Estimates for ideal, clean interfaces

β-In2S3(001) on a rhombohedral PrAlO3(01-12) substrate by surrogate r²SCAN+rVV10 → work of separation 1.1 J/m²
P-3m1 NiTe2(0001) on Pna21 MgGeN2(100) by surrogate r²SCAN+rVV10 (remark: this method failed a lab check: work of separation) → work of separation 0.9 J/m²
Cmcm SrSn(001) on P4/mmm MnIr(101) by surrogate r²SCAN+rVV10 → work of separation 2 J/m²
P63mc Ru7B3(10-10) on P63/mmc Co(10-10) by surrogate r²SCAN+rVV10 → work of separation 4.6 J/m²
c-BN(100) on a cubic NaF(100) substrate by surrogate r²SCAN+rVV10 → work of separation 0.7 J/m²
cubic CdSe(111)A on a hexagonal CaAgAs(10-10) substrate by surrogate r²SCAN+rVV10 → work of separation 1.2 J/m²
tetragonal NbAs(001) on a tetragonal Zr3GeO8(101) substrate by surrogate r²SCAN+rVV10 (remark: this method failed a lab check: work of separation) → work of separation 2.3 J/m²
FeB-type ZrGe(001) on a cubic Ge(111) substrate by surrogate r²SCAN+rVV10 (remark: this method failed a lab check: work of separation) → work of separation 2.3 J/m²